Estimated by a model fitted to DFT

[surrogate r²SCAN+rVV10] Na3As(10-10) on a BaNiF6(11-20) substrate: work of interfacial separation = 2.08 J/m^2
[surrogate r²SCAN+rVV10] MoSe2(0001) on a RuP2(001) substrate: work of interfacial separation = 0.85 J/m^2